{"compound": "In2HgGeP4", "space_group": "Pmn21", "system": "(110) surface", "method": "ML-r²SCAN", "surface energy [J/m²]": 0.53}
{"compound": "CuFeHf", "space_group": "P4/nmm", "system": "(103) surface", "method": "ML-r²SCAN", "surface energy [J/m²]": 2.12}
{"compound": "C12H10N2O5", "space_group": "P-1", "system": "(101) surface", "method": "ML-r²SCAN+rVV10", "surface energy [J/m²]": 0.16}
{"compound": "Bi7Pt2La", "space_group": "I4/mmm", "system": "(103) surface", "method": "ML-r²SCAN+rVV10", "surface energy [J/m²]": 0.58}
{"compound": "Sc25Hf7GeC16", "space_group": "P-3m1", "system": "(20-21) surface", "method": "ML-r²SCAN", "surface energy [J/m²]": 1.54}
{"compound": "RuFe2MgC", "space_group": "P4/mmm", "system": "(103) surface", "method": "ML-r²SCAN", "surface energy [J/m²]": 2.06}
{"compound": "Rb4KReO6", "space_group": "C2/m", "system": "(201) surface", "method": "ML-r²SCAN+rVV10", "surface energy [J/m²]": 0.51}
{"compound": "CuCa3O4", "space_group": "P63mc", "system": "(11-20) surface", "method": "ML-r²SCAN", "surface energy [J/m²]": 0.95}